Values estimated by a neural network for possibly hypothetical materials:

hexagonal BaNi$_3$B$_2$ (P6$_4$22) by ML-r²SCAN -> ε$_2$^inter(0.5 eV) 52
CaZn2BiAu (Imm2) by ML-r²SCAN -> ε$_2$^inter(0.5 eV) 31.2
hexagonal Hf$_2$Zr$_6$MnAl$_2$Ru$_2$ (P-62m) by ML-r²SCAN -> ε$_2$^inter(0.5 eV) 75
tetragonal Cd$_2$Ir$_4$Ge$_3$As (P-4m2) by ML-r²SCAN -> ε$_2$^inter(0.5 eV) 41.6
cubic LaCo$_4$Bi (F-43m) by ML-r²SCAN -> ε$_2$^inter(0.5 eV) 46
cubic Y$_5$Ir$_3$Ga$_2$ (I2$_1$3) by ML-r²SCAN -> ε$_2$^inter(0.5 eV) 70
NiCuAl2 (Fm-3m) by ML-r²SCAN -> ε$_2$^inter(0.5 eV) 8.8
monoclinic Ca$_4$Pd$_2$Zn$_3$ (C2/m) by ML-r²SCAN -> ε$_2$^inter(0.5 eV) 83
tetragonal Rh$_2$TaSc (I4/mmm) by ML-r²SCAN -> ε$_2$^inter(0.5 eV) 54
cubic SrLaZrAg (F-43m) by ML-r²SCAN -> ε$_2$^inter(0.5 eV) 69
tetragonal BaZr$_4$Cd$_3$ (P4/mmm) by ML-r²SCAN -> ε$_2$^inter(0.5 eV) 50
orthorhombic LaZnAl$_2$ (Pnma) by ML-r²SCAN -> ε$_2$^inter(0.5 eV) 41.6